Machine-learning estimates for real and hypothetical materials (not first-principles results).

## amorphous Si87Te13 oxide
ML-r2SCAN+rVV10 results
remark: a learned potential made the glass
ρ: 2.70 g/cc

## a-Te$_{56}$Sb$_{25}$Se$_{19}$
ML-r2SCAN+rVV10 results
remark: a learned potential made the glass
ρ: 5.68 g/cc

## a-Ga$_{2}$O$_{3}$-SnO$_{2}$-ZnO (32.7 mol% ZnO and 25.8 mol% Ga$_{2}$O$_{3}$, balance SnO$_{2}$)
ML-r2SCAN+rVV10 results
remark: a learned potential made the glass
ρ: 5.90 g/cc

## amorphous Bi$_{2}$O$_{3}$/Nb$_{2}$O$_{5}$-doped TiO$_{2}$ (12 mol% Bi$_{2}$O$_{3}$ and 7.8 mol% Nb$_{2}$O$_{5}$)
ML-r2SCAN+rVV10 results
remark: a learned potential made the glass
ρ: 5.24 g/cc

## a-Ta$_{2}$O$_{5}$-WO$_{3}$ (34.7 mol% WO$_{3}$, balance Ta$_{2}$O$_{5}$)
ML-r2SCAN+rVV10 results
remark: a learned potential made the glass
ρ: 6.91 g/cc

## a-SiO$_{2}$-B$_{2}$O$_{3}$-Al$_{2}$O$_{3}$ (15.7 mol% B$_{2}$O$_{3}$ and 15 mol% Al$_{2}$O$_{3}$, balance SiO$_{2}$)
ML-r2SCAN+rVV10 results
remark: a learned potential made the glass
ρ: 2.23 g/cc

## amorphous Sb28Ge8S57Se7
ML-r2SCAN+rVV10 results
remark: a learned potential made the glass
ρ: 3.79 g/cc

## amorphous Yb85Zr12Ti3 oxide
ML-r2SCAN+rVV10 results
remark: a learned potential made the glass
ρ: 7.80 g/cc

## a-Al$_{2}$O$_{3}$-SiO$_{2}$-La$_{2}$O$_{3}$-TiO$_{2}$ (37.5 mol% SiO$_{2}$, 6.2 mol% TiO$_{2}$ and 3.9 mol% La$_{2}$O$_{3}$, balance Al$_{2}$O$_{3}$)
ML-r2SCAN+rVV10 results
remark: a learned potential made the glass
ρ: 3.19 g/cc

## a-Al$_{2}$O$_{3}$-ZnO-Ga$_{2}$O$_{3}$ (36.1 mol% ZnO and 9.8 mol% Ga$_{2}$O$_{3}$, balance Al$_{2}$O$_{3}$)
ML-r2SCAN+rVV10 results
remark: a learned potential made the glass
ρ: 3.82 g/cc

## amorphous Ga48Se24In23Zn5 oxide
ML-r2SCAN+rVV10 results
remark: a learned potential made the glass
ρ: 5.37 g/cc

## amorphous Y54Zr46 oxide
ML-r2SCAN+rVV10 results
remark: a learned potential made the glass
ρ: 5.31 g/cc

## a-Se$_{67}$Ga$_{19}$Y$_{14}$
ML-r2SCAN+rVV10 results
remark: a learned potential made the glass
ρ: 4.77 g/cc

## amorphous silicon magnesium oxynitride (Mg/(Si+Mg) = 0.19, N/(N+O) = 0.31)
ML-r2SCAN+rVV10 results
remark: a learned potential made the glass
ρ: 2.68 g/cc

## amorphous Ga47In9Te38Se6
ML-r2SCAN+rVV10 results
remark: a learned potential made the glass
ρ: 5.49 g/cc

## amorphous As50Se36S14
ML-r2SCAN+rVV10 results
remark: a learned potential made the glass
ρ: 4.17 g/cc